Surrogate-model predictions

ML-predicted r2SCAN+rVV10 run on Pd4S(110) (P-42_1c)/NdHg(110) (Pm-3m) interface finished: ideal work of separation (W_sep) = 3.26 J/m2
ML-predicted r2SCAN+rVV10 run on SrMg(110) (Pm-3m)/Nb6C5(11-1) (C2/m) interface finished: ideal work of separation (W_sep) = 2.28 J/m2
ML-predicted r2SCAN+rVV10 run on ThSe(100) (Fm-3m)/InN(11-20) (P6_3mc) interface (remark: this method failed a lab check: work of separation) finished: ideal work of separation (W_sep) = 2.57 J/m2
ML-predicted r2SCAN+rVV10 run on I4/mmm NbGa3(001) on P63mc MgTe(11-20) (remark: this method failed a lab check: work of separation) finished: ideal work of separation (W_sep) = 0.98 J/m2
ML-predicted r2SCAN+rVV10 run on Co2Al9(101) (P2_1/c)/HgCdO2(100) (C2/m) interface (remark: this method failed a lab check: work of separation) finished: ideal work of separation (W_sep) = 2.48 J/m2
ML-predicted r2SCAN+rVV10 run on Rh2P(111) (Fm-3m)/ZrN(100) (Fm-3m) interface finished: ideal work of separation (W_sep) = 2.63 J/m2
ML-predicted r2SCAN+rVV10 run on Zr(0001) on ZrO2(111) (baddeleyite structure) (remark: this method failed a lab check: a work of adhesion's change between two substrates) finished: separation work = 2.31 J/m2
ML-predicted r2SCAN+rVV10 run on PdTe(0001) (P6_3/mmc)/Sc5Ge3(0001) (P6_3/mcm) interface finished: ideal work of separation (W_sep) = 3.69 J/m2
ML-predicted r2SCAN+rVV10 run on TaAs(001) (I4_1md)/HfSi(001) (Pnma) interface finished: ideal work of separation (W_sep) = 4.07 J/m2
ML-predicted r2SCAN+rVV10 run on WC(11-20) (P-6m2)/ErMg(110) (Pm-3m) interface finished: ideal work of separation (W_sep) = 3.49 J/m2
ML-predicted r2SCAN+rVV10 run on Fm-3m Rb2Te(111) on Fm-3m BaF2(111) finished: ideal work of separation (W_sep) = 0.17 J/m2
ML-predicted r2SCAN+rVV10 run on C(111) (Fd-3m)/CaSb2O6(11-20) (P-31m) interface finished: ideal work of separation (W_sep) = 3.94 J/m2